# Machine-learning estimates for materials that may not exist

[ML-r²SCAN+rVV10] monolayer MoSi2N4 on NiSi2(110): W_ad (unrelaxed) = 0.34 J/m²
[ML-r²SCAN+rVV10] monolayer BiOBr supported on As(011̄2): W_ad (unrelaxed) = 0.27 J/m²
[ML-r²SCAN+rVV10] monolayer PdS₂ supported on Ta(111): W_ad (unrelaxed) = 7.24 J/m²
[ML-r²SCAN+rVV10] monolayer MoS₂ supported on ZrC(100): W_ad (unrelaxed) = 0.58 J/m²
[ML-r²SCAN+rVV10] monolayer PdS₂ supported on Re(101̄0): W_ad (unrelaxed) = 5.27 J/m²
[ML-r²SCAN+rVV10] monolayer MoTe₂ supported on Sb(011̄2): W_ad (unrelaxed) = 0.37 J/m²
[ML-r²SCAN+rVV10] monolayer GaS supported on ZrC(100): W_ad (unrelaxed) = 0.50 J/m²
[ML-r²SCAN+rVV10] monolayer HfS₂ supported on ZrSiSe: W_ad (unrelaxed) = 0.25 J/m²
[ML-r²SCAN+rVV10] monolayer WSSe (S side down) supported on Co(0001): W_ad (unrelaxed) = 1.12 J/m²
[ML-r²SCAN+rVV10] monolayer GaTe supported on TiSe₂: W_ad (unrelaxed) = 0.25 J/m²
[ML-r²SCAN+rVV10] monolayer phosphorene supported on Rh(100): W_ad (unrelaxed) = 4.76 J/m²
[ML-r²SCAN+rVV10] monolayer ZrNCl on VSe2: W_ad (unrelaxed) = 0.24 J/m²